Q: What does ML-r2SCAN meta-GGA give for the (0001) face of O₄Cu₇Be (No. 164)?
A: The work function is 5.63 eV.

Task: estimate the ML-r2SCAN+rVV10 result for a neutral O vacancy in CaBi₂Ta₂O₉ (calcium bismuth tantalate) (No. 36) (oxygen-rich environment).
Answer: defect formation energy 4.29 eV

Q: What does ML-r2SCAN meta-GGA give for the (011̄) face of ZnIn₈GaGe₇ (No. 1)?
A: The work function is 4.36 eV.

Q: What does ML-r2SCAN+U and HSE06 give for Mn₂Ge₃Ru₂O₁₂ (No. 130)?
A: The static permittivity is 12.9.

Task: estimate the ML-r2SCAN+rVV10 result for a neutral S vacancy in Sr₂ScUS₆ (No. 14) (sulfur-rich environment).
Answer: defect formation energy 3.31 eV

Task: estimate the ML-HSE06 + SOC result for the junction between In₀.₃₁₂₅Ga₀.₆₈₇₅Sb and Al₀.₁₂₅Ga₀.₈₇₅Sb, strained to InAs (001) (remark: this method failed a lab check).
Answer: hole barrier from the first layer into the second 0.17 eV

Task: estimate the ML model of the study of a defect (r2SCAN, against HSE06's band edges, with one trapped carrier's self-interaction removed) result for a F dopant on a S site in Y₂Sc₁₄Te₃S₂₁ (No. 70) (remark: further charges may be stable).
Answer: defect's formation energy in mid-gap, under the growth that favours it 0.18 eV

Task: estimate the ML-r2SCAN meta-GGA result for the Ni(Sr) alloy at 600 K.
Answer: free energy of segregation to grain boundaries -2.19 eV